* LiTlMnCl4 (Cm): ML-r2SCAN+U electron effective mass 1.74 mₑ
* PdNi2P4 (I4/mmm), neutral P vacancy, P-rich: ML-DFT (r2SCAN) energy of formation 1.38 eV